| crystal | space group | case | method | remark | result |
|---|---|---|---|---|---|
| (100) Ga3MnAl2 surface | No. 63 | - | ML-r²SCAN | - | surface energy 0.95 J m-2 |
| InTi2C MAX phase | - | - | ML-r²SCAN | - | plasma frequency 3.67 eV |
| P-3m1 Rb2PtC2(10-10) on P-3m1 Nd2O3(0001) | - | - | ML-r2SCAN+rVV10 | this method failed a lab check | work of separation 0.25 J m-2 |
| CuAu(101)/Sr-ended SrHfO3(101) | - | - | ML-r2SCAN+rVV10 with HSE06 band edges | - | Schottky barrier Φ_n 2.98 eV |
| La2CoIn | P4/mmm | (113) surface | ML-r²SCAN | - | WF 2.96 eV |
| BeZnS2 | No. 8 | at 300 K | ML-r²SCAN | - | isotopically pure lattice thermal conductivity 21.2 W/mK |
| HfNb2Si | Cmcm | - | ML-r²SCAN | - | G-modulus 76 GPa |
| AlCd2AgO4 | No. 121 | at 300 K | ML-r²SCAN | - | isotopically pure lattice thermal conductivity 1.31 W/mK |
| W3Zn24V4Sc | No. 25 | - | ML-r2SCAN, from the Fermi surface | - | mean free-carrier plasma frequency ω_pl 2.38 eV |
| CoAl(110)/LaGaO3(100) | - | - | ML-r2SCAN+rVV10 | this method failed a lab check | work of separation 1.69 J m-2 |
| Pt(111)/KMgF3(110) | - | - | ML-r2SCAN+rVV10 with HSE06 band edges | - | Schottky barrier Φ_n 4.47 eV |
| Y5CN4 | No. 139 | - | ML-r²SCAN | - | bulk resistivity at room temperature 54 uOhm cm |
| amorphous NbO0.62N1.25 | - | - | ML-r2SCAN+rVV10 | a learned potential made the glass | formation energy -1.72 eV atom⁻¹ |
| hexagonal SrAg5(10-10)/fcc Ni(111) junction | - | - | ML-r2SCAN+rVV10 | this method failed a lab check | work of separation 2.52 J m-2 |
| ordered SiTe0.5Se1.5 | No. 8 | - | ML-HSE | - | predicted energy gap 2.12 eV |
| GaTl3K3HSe10 | No. 14 | - | ML-r2SCAN+rVV10 | - | isotropic average of the lattice thermal conductivity tensor at 300 K without isotopic disorder (phonon Boltzmann equation, r2SCAN meta-GGA) 0.298 W/mK |